| Crystal | Theory | Remark | E_form [eV/atom] |
|---|---|---|---|
| amorphous Ge11Se37Te52 | ML-r²SCAN+rVV10 | a learned potential made the glass | 0.03 |
| a-Ge0.3Si0.22Te0.48 | ML-r²SCAN+rVV10 | a learned potential made the glass | 0.08 |
| melt-quenched amorphous 68Y<sub>2</sub>O<sub>3</sub>·32Ta<sub>2</sub>O<sub>5</sub> | ML-r²SCAN+rVV10 | a learned potential made the glass | -3.62 |
| a-Zn0.54Sn0.29Al0.17O1.375 | ML-r²SCAN+rVV10 | a learned potential made the glass | -1.92 |
| a-Ge0.4Te0.32Se0.09S0.19 | ML-r²SCAN+rVV10 | a learned potential made the glass | -0.06 |
| a-SiBYOxNy (Si:B:Y = 71:21:8, O:N = 79:21) | ML-r²SCAN+rVV10 | a learned potential made the glass | -2.49 |
| a-Y0.43Si0.57 (1.964 g/cm3) | ML-r²SCAN+rVV10 | a learned potential made the glass | -0.51 |
| a-Ba0.63Ta0.29Hf0.08O1.515 | ML-r²SCAN+rVV10 | a learned potential made the glass | -3.25 |